Machine-learning estimates, not calculations

{"formula": "C40 NbGe₂(101̄0)/fcc Au(111) interface", "xc": "ML-estimated r²SCAN+rVV10", "interfacial work of separation [J m⁻²]": 2.39}
{"formula": "cubic ScSb(100)/hexagonal MnAs(101̄0) interface", "xc": "ML-estimated r²SCAN+rVV10", "interfacial work of separation [J m⁻²]": 0.95}
{"formula": "orthorhombic Cu₂SnTe₃(101)/hexagonal WN(0001) interface", "xc": "ML-estimated r²SCAN+rVV10", "interfacial work of separation [J m⁻²]": 2.45}
{"formula": "tetragonal PtS(001)/rhombohedral SrZrN₂(101̄4) interface", "xc": "ML-estimated r²SCAN+rVV10", "interfacial work of separation [J m⁻²]": 0.99}
{"formula": "Fm-3m Co(110) on Fm-3m LaBi(100)", "xc": "ML-estimated r²SCAN+rVV10", "interfacial work of separation [J m⁻²]": 2.05}
{"formula": "P-62m Pd2Ge(10-10) on Fd-3m ScNi2(100)", "xc": "ML-estimated r²SCAN+rVV10", "interfacial work of separation [J m⁻²]": 3.86}
{"formula": "L10 NbIr(100)/rutile IrO₂(100) interface", "xc": "ML-estimated r²SCAN+rVV10", "interfacial work of separation [J m⁻²]": 5.3}
{"formula": "rhombohedral MoB₂(101̄4)/cubic YIr₂(111) interface", "xc": "ML-estimated r²SCAN+rVV10", "interfacial work of separation [J m⁻²]": 3.56}
{"formula": "Co(0001)/PbO(001)", "xc": "ML-estimated r²SCAN+rVV10", "remark": "this method failed a lab check: a work of adhesion's change between two substrates", "interfacial work of separation [J m⁻²]": 1.04}
{"formula": "Pbam Y4C5(010) on R-3m BaGeF6(11-20)", "xc": "ML-estimated r²SCAN+rVV10", "remark": "this method failed a lab check: work of separation", "interfacial work of separation [J m⁻²]": 0.91}
{"formula": "orthorhombic PdGe(101)/orthorhombic YGe(001) interface", "xc": "ML-estimated r²SCAN+rVV10", "interfacial work of separation [J m⁻²]": 1.94}
{"formula": "tetragonal Ti₅Te₄(110)/tetragonal V₃B₂(100) interface", "xc": "ML-estimated r²SCAN+rVV10", "interfacial work of separation [J m⁻²]": 2.24}
{"formula": "orthorhombic Rb₂Se₃(010)/cubic Cu₃TaS₄(110) interface", "xc": "ML-estimated r²SCAN+rVV10", "interfacial work of separation [J m⁻²]": 0.72}
{"formula": "CuZn(110)/WO₃(1̄01)", "xc": "ML-estimated r²SCAN+rVV10", "remark": "this method failed a lab check: a work of adhesion's change between two substrates", "interfacial work of separation [J m⁻²]": 0.83}
{"formula": "rhombohedral LiPb(101̄1)/hcp Os(0001) interface", "xc": "ML-estimated r²SCAN+rVV10", "interfacial work of separation [J m⁻²]": 2.42}
{"formula": "cubic GaP(110)/cubic BaF₂(110) interface", "xc": "ML-estimated r²SCAN+rVV10", "interfacial work of separation [J m⁻²]": 0.4}
{"formula": "tetragonal InPS₄(100)/tetragonal ZnF₂(100) interface", "xc": "ML-estimated r²SCAN+rVV10", "interfacial work of separation [J m⁻²]": 0.43}
{"formula": "Pnma SrRuO3(010) on P-6m2 LiPd(10-10)", "xc": "ML-estimated r²SCAN+rVV10", "interfacial work of separation [J m⁻²]": 2.96}
{"formula": "bcc K(100)/tetragonal ZrO₂(001) interface", "xc": "ML-estimated r²SCAN+rVV10", "remark": "this method failed a lab check: work of separation", "interfacial work of separation [J m⁻²]": 0.63}
{"formula": "cubic Ir(111)/tetragonal Ta₂B(001) interface", "xc": "ML-estimated r²SCAN+rVV10", "interfacial work of separation [J m⁻²]": 6.19}
{"formula": "orthorhombic CaAg(010)/rhombohedral Ge₄As₂Te₇(0001) interface", "xc": "ML-estimated r²SCAN+rVV10", "remark": "this method failed a lab check: work of separation", "interfacial work of separation [J m⁻²]": 1.1}
{"formula": "cubic BaS(100)/monoclinic BiVO₄(010) interface", "xc": "ML-estimated r²SCAN+rVV10", "interfacial work of separation [J m⁻²]": 0.6}
{"formula": "tetragonal Hf₃Si₂(100)/hexagonal YCu₅(0001) interface", "xc": "ML-estimated r²SCAN+rVV10", "interfacial work of separation [J m⁻²]": 3.51}
{"formula": "R-3m Bi2Te2S(0001) on P63/m Si3N4(0001)", "xc": "ML-estimated r²SCAN+rVV10", "interfacial work of separation [J m⁻²]": 0.95}